Learned estimates of DFT results for possibly hypothetical materials (not first-principles results)

Co2 Sb4 Ti1 V2 Zr2 (P1, #1) was studied in ML-DFT (r2SCAN), where its largest shear d equals 13 pC/N.
Within ML-DFT (r2SCAN), As3 K4 Nb1 O12 (R3, #146) is found to have a largest shear d of 13 pC/N.
Al1 Gd3 O6 (Cmc2_1, #36) was studied in ML-r2SCAN and HSE06, where its largest shear d equals 6 pC/N.
Within ML-r2SCAN+rVV10 and r2SCAN, Hg1 Mg3 Te4 (P-43m, #215) is found to have a largest shear d of 8 pC/N.
Within ML-DFT (r2SCAN), CaZn3O4 (P-43m) is found to have a largest shear d of 27 pC/N.
RbTaB2O6 (Pmn21) was studied in ML-DFT (r2SCAN), where its largest shear d equals 12 pC/N.
Within ML-DFT (r2SCAN), Ag3 Al5 Hg10 Li2 S20 (P1, #1) is found to have a largest shear d of 26 pC/N.
Eu3GaO6 (Cmc21) was studied in ML-DFT (r2SCAN), where its largest shear d equals 4 pC/N.
Within ML-DFT (r2SCAN), N3 Na1 Si2 (Cmc2_1, #36) is found to have a largest shear d of 3 pC/N.
Within ML-DFT (r2SCAN), Ni2 O13 Ta2 Zn6 (P1, #1) is found to have a largest shear d of 8 pC/N.
Within ML-r2SCAN+rVV10 and r2SCAN, selenium(IV) fluoride (P2_12_12_1, #19) is found to have a largest shear d of 24 pC/N.
Ag1 As1 Cr2 Li4 O11 (P2_1, #4) was studied in ML-DFT (r2SCAN), where its largest shear d equals 11 pC/N.
Within ML-PBEsol+U, Ca1 Cu3 O4 (Ama2, #40) is found to have a largest shear d of 5 pC/N.
Within ML-r2SCAN+rVV10 and r2SCAN, Cs1 S4 Si1 Tm1 (P2_12_12_1, #19) is found to have a largest shear d of 2.2 pC/N.
Ge7 Mo1 O32 Zr8 (I-4, #82) was studied in ML-DFT (r2SCAN), where its largest shear d equals 10 pC/N.
Within ML-r2SCAN+rVV10 and r2SCAN, Sn3GeTe4 (Pm) is found to have a largest shear d of 40 pC/N.
Be3 Mg1 O4 (I-42m, #121) was studied in ML-DFT (r2SCAN), where its largest shear d equals 4 pC/N.
MgBe2S3 (Cc) was studied in ML-DFT (r2SCAN), where its largest shear d equals 2.3 pC/N.
Ba1 O6 Pd1 Se1 (P-6c2, #188) was studied in ML-DFT (r2SCAN), where its largest shear d equals 6 pC/N.
Within ML-r2SCAN+rVV10 and r2SCAN, Li4 Sn3 Sr1 Te9 (R3, #146) is found to have a largest shear d of 12 pC/N.
Ge2 S1 Se1 (R3m, #160) was studied in ML-r2SCAN+rVV10 and r2SCAN, where its largest shear d equals 75 pC/N.
Mo3 S6 Se2 W1 (P-6m2, #187) was studied in ML-r2SCAN+rVV10 and r2SCAN, where its largest shear d equals 0.6 pC/N.
Within ML-r2SCAN+rVV10 and r2SCAN, Ge1 O1 S1 Sn1 (R3m, #160) is found to have a largest shear d of 41 pC/N.
Within ML-r2SCAN+U and HSE06, In2 Mn1 O6 Ru1 (R3, #146) is found to have a largest shear d of 14 pC/N.
O4 Pb1 Pd3 (Ama2, #40) was studied in ML-PBEsol+U, where its largest shear d equals 11 pC/N.
Within ML-r2SCAN+rVV10 and r2SCAN, CeTiSe3S3 (C2) is found to have a largest shear d of 17 pC/N.
Within ML-r2SCAN+rVV10 and r2SCAN, Al5 Hg2 Na3 Se2 Te9 (P1, #1) is found to have a largest shear d of 19 pC/N.
Within ML-DFT (r2SCAN), Ag1 S8 Y5 (F-43m, #216) is found to have a largest shear d of 2.6 pC/N.
Within ML-r2SCAN+U and HSE06, SrLaVO4 (I4mm) is found to have a largest shear d of 5 pC/N.
Na1 Ni1 O6 W1 Y1 (P2_1, #4) was studied in ML-r2SCAN+U and HSE06, where its largest shear d equals 7 pC/N.
Within ML-r2SCAN+rVV10 and r2SCAN, Ca1 S3 Se1 (Pna2_1, #33) is found to have a largest shear d of 20 pC/N.
Within ML-r2SCAN+rVV10 and r2SCAN, Ba1 Ca1 Cd1 P2 (Cmc2_1, #36) is found to have a largest shear d of 22 pC/N.